Predictions of a model fitted to DFT for possibly hypothetical materials.

With ML-r2SCAN+U+rVV10 shifted to the HSE06 gap, we obtain for Se2H6CoO6 in P2_1/c, monoclinic a direct absorption coefficient at 589 nm of 0.0 per μm.
With ML-r2SCAN+U, we obtain for Fe2Sb2O7 in Fd-3m, cubic (300 K) a C_v-weighted anharmonic phonon linewidth as % of frequency of 5.87.